ML-r²SCAN+rVV10 with HSE06 band edges gives a substitutional antimony impurity at the selenium site (Sb_Se) in Ba2P2Se6 (space group P2_1/c, no. 14) (in the growth that favours it most) (remark: further charges may be stable) a formation energy for EF in the middle of the band gap of 1.6 eV.
ML-r²SCAN+rVV10 with HSE06 band edges predicts that a substitutional fluorine impurity at the sulfur site (F_S) in ordered W0.5Mo0.5S2 (space group P-6m2, no. 187) (in the growth that favours it most) (remark: further charges may be stable) has a formation energy for EF in the middle of the band gap of 1.5 eV.
ML-r²SCAN with HSE06 band edges gives a substitutional fluorine impurity at the oxygen site (F_O) in HgNa2O2 (space group I4/mmm, no. 139) (in the growth that favours it most) (remark: further charges may be stable) a formation energy for EF in the middle of the band gap of 1.4 eV.
ML-r²SCAN with HSE06 band edges gives a substitutional carbon impurity at the oxygen site (C_O) in IrO32Pt7Sr2Zn14 (space group P4_122, no. 91) (in the growth that favours it most) (remark: further charges may be stable) a formation energy for EF in the middle of the band gap of 5.7 eV.
an ML model of the study of a defect (r²SCAN+rVV10, against HSE06's band edges) gives a substitutional phosphorus impurity at the carbon site (P_C) in C6H12O (space group Pc, no. 7) (remark: further charges may be stable) a defect formation enthalpy at mid-gap EF under the growth conditions most favourable to the defect of 2.7 eV.
ML-r²SCAN+rVV10 with HSE06 band edges gives a native chlorine interstitial (Cl_i) in CaCl3Rb (space group Pnma, no. 62) (in the growth that favours it most) (remark: further charges may be stable) a formation energy for EF in the middle of the band gap of 0.7 eV.
an ML model of the study of a defect (r²SCAN, against HSE06's band edges, with one trapped carrier's self-interaction removed) gives a substitutional barium impurity at the potassium site (Ba_K) in KLi3O4Th (space group P2_1/m, no. 11) (remark: further charges may be stable) a defect formation enthalpy at mid-gap EF under the growth conditions most favourable to the defect of -0.5 eV.
an ML model of the study of a defect (r²SCAN, against HSE06's band edges) gives nickel in an interstitial position (Ni_i) in ordered HfGe0.4Si0.6O4 (space group I-4, no. 82) (remark: further charges may be stable) a defect formation enthalpy at mid-gap EF under the growth conditions most favourable to the defect of 3.6 eV.
ML-r²SCAN+rVV10 with HSE06 band edges predicts that a substitutional calcium impurity at the barium site (Ca_Ba) in Ba9O2S4Se3 (space group R-3, no. 148) (in the growth that favours it most) (remark: further charges may be stable) has a formation energy for EF in the middle of the band gap of 0.4 eV.
ML-r²SCAN with HSE06 band edges predicts that a substitutional bismuth impurity at the germanium site (Bi_Ge) in ordered Ge0.125Si0.875 (space group P-43m, no. 215) (in the growth that favours it most) (remark: further charges may be stable) has a formation energy for EF in the middle of the band gap of 1.4 eV.
an ML model of the study of a defect (r²SCAN, against HSE06's band edges) gives interstitial H in Cu2HgSnS4 (space group I-42m) (remark: further charges may be stable) a defect formation enthalpy at mid-gap EF under the growth conditions most favourable to the defect of 1.1 eV.
an ML model of the study of a defect (r²SCAN, against HSE06's band edges) gives Ag on Rh's site in La3RhO6 (space group R-3) (remark: further charges may be stable) a defect formation enthalpy at mid-gap EF under the growth conditions most favourable to the defect of -0.4 eV.